Estimates only: a machine-learned model predicted what each named method would give, and no value below is a calculation or measurement. Some random noise has been added.

With estimated HSE06 hybrid DFT, the binding energy (positive if they attract) (between neutral defects) for a pair made of vanadium at the lanthanum position and a silver interstitial in rhombohedral perovskite LaAlO₃ is 4.3 eV.
The estimated r2SCAN meta-GGA data give the relaxed interfacial work of separation for an overlayer of Cu3Au(111) on strontium oxide (001) with O at 13.6 atoms per nm² at the buried interface (remark: not checked against measurements) as 0.95 J/m^2.
The short answer is that the estimated HSE06 hybrid DFT E_b for neutral pair from neutral constituents (positive means attraction) for a pair made of substitutional antimony and the oxygen interstitial (Sb_Ge–O_i) in diamond-cubic Ge is 0.6 eV.
[estimated HSE06 hybrid DFT] The binding energy of the complex for neutral pair from neutral constituents (> 0 is attractive) for a calcium–strontium defect pair (CaSi–SrSi) in diamond cubic silicon (Fd$\bar{3}$m) is about 2.5 eV.
Note that the estimated r2SCAN meta-GGA dopant segregation energy (best interface site relative to the semiconductor interior, negative if the interface is preferred) for the Se-on-Ge substitution at the interface that germanium(100) forms with gold (fcc) (remark: an idealized interface) is -2.2 eV.
The estimated HSE06 hybrid DFT data give the Eb (neutral defects, > 0 is attractive) for a hydrogen dopant on an oxygen site complexed with a sulfur dopant on an oxygen site (HO–SO) in bromellite (BeO) as 0.51 eV.
